Crystal, Functional, Remark, Separation work [J m-2]
IrSi(011)/ZnSe(110) interface, ML-r²SCAN+rVV10, this method failed a lab check, 1.00
C2/m Nb2Se(100) on P42/mnm Ti2N(210), ML-r²SCAN+rVV10, this method failed a lab check, 2.66
"CaCN2(11-20)/RbErS2(10-14) interface, coincidence cell 3", ML-r²SCAN+rVV10, this method failed a lab check, 0.67
Cu3TaSe4(110)/LaMg(110) interface, ML-r²SCAN+rVV10, this method failed a lab check, 1.69
"DyH2(111)/Ge(110) interface, coincidence cell 2", ML-r²SCAN+rVV10, this method failed a lab check, 1.88
"hexagonal MoTe2(0001)/BaMgF4(010) interface, coincidence cell 2", ML-r²SCAN+rVV10, this method failed a lab check, 0.26
cubic ZnS(110)/ZnPdF6(12-32) interface, ML-r²SCAN+rVV10, this method failed a lab check, 0.68
Ag(111)/SrAu2O4(112) interface, ML-r²SCAN+rVV10, this method failed a lab check, 1.95
InNbO4(010)/SrY2O4(001) interface, ML-r²SCAN+rVV10, this method failed a lab check, 1.57
Im-3m W(110) on Cm InGa3N4(010) [wurtzite (11-20)], ML-r²SCAN+rVV10, this method failed a lab check, 3.09
MoSi2(001)/BaSnO3(100) interface, ML-r²SCAN+rVV10, this method failed a lab check, 2.42
CuSe2(010)/Mg(0001) interface, ML-r²SCAN+rVV10, this method failed a lab check, 2.22
Pm-3m MgAg(110) on Fm-3m K2Pt(110), ML-r²SCAN+rVV10, this method failed a lab check, 1.12
GeSb2Te4(0001)/SnWO4(010) interface, ML-r²SCAN+rVV10, this method failed a lab check, 0.25
"Pm-3m NbO(100) on Fd-3m Si(111), fit 2", ML-r²SCAN+rVV10, this method failed a lab check, 3.26
YH2(111)/PrOBr(001) interface, ML-r²SCAN+rVV10, this method failed a lab check, 0.33
"InGaSb2(001) [zincblende (100)]/ScTaO4(110) interface, coincidence cell 3", ML-r²SCAN+rVV10, this method failed a lab check, 0.49
SrF2(110)/Bi2Se3(0001) interface, ML-r²SCAN+rVV10, this method failed a lab check, 0.24
TbN(100)/MgCO3(10-14) interface, ML-r²SCAN+rVV10, this method failed a lab check, 0.58
CuCl(110)/hexagonal MoTe2(0001) interface, ML-r²SCAN+rVV10, this method failed a lab check, 0.25
Ni3Si(110)/MgGeO3(11-1) interface, ML-r²SCAN+rVV10, this method failed a lab check, 1.71
Ti3InN(100)/InGaSb2(100) [zincblende (110)] interface, ML-r²SCAN+rVV10, this method failed a lab check, 1.81
I-42d CdSnP2(101) on I-42d CuInSe2(101), ML-r²SCAN+rVV10, this method failed a lab check, 0.87
Ag2SO4(111)/NiSb(10-10) interface, ML-r²SCAN+rVV10, this method failed a lab check, 0.80